ML estimates for materials that may not exist (not calculations).

SiCH2Cl3 (P21/c) by ML-hybrid DFT (HSE06) => predicted band-gap energy 6.95 eV
Ti5B6(0 1 0) surface (Cmmm) by ML-BEEF-vdW, on RPBE's structures => BEEF-vdW-computed energy of adsorption for OH -1.89 eV
ScTaTi2GeO10 (P1) by ML-DFT (r2SCAN) => isotopically pure average lattice thermal conductivity at 300 K (r2SCAN, BTE) 5.2 W/mK
Rb4Pa2Cu3AgSe8 (C2/m) by ML-r²SCAN and r²SCAN+rVV10 => electronic dielectric constant 6.50
NdGeSe(1 0 0) surface (Pnma) by ML-RPBE => E_ads(N) from RPBE 1.14 eV
Li2BaAu3(1 1 0) surface (Cmcm) by ML-DFT (r2SCAN) => work function Φ 2.99 eV
LuIn23Al8P32 (P-42m), Cu on Lu's site by an ML model of the study of a defect (r²SCAN, against HSE06's band edges) (remark: further charges may be stable) => mid-gap defect formation energy in the most favourable chemical-potential limit 0.98 eV
amorphous Al49Si42La9 oxide by ML-DFT (r2SCAN) (remark: a learned potential made the glass) => predicted E_g (with band tails) 4.27 eV
Ga4Li3S (P63/mmc) by ML-r²SCAN+rVV10 => elastic shear modulus 31.2 GPa
Ta2Si(101)/Pt(111) interface by ML-r²SCAN+rVV10 (remark: this method failed a lab check) => work of interfacial separation per unit area 5.26 J/m2
Bi(01-12)/ML HfSe2 contact by ML-r²SCAN+rVV10 => rigid work of separation 0.34 J/m2
Fe4ZnAl5 (Pmmm), (110) surface by ML-DFT (r2SCAN) => work function Φ 4.54 eV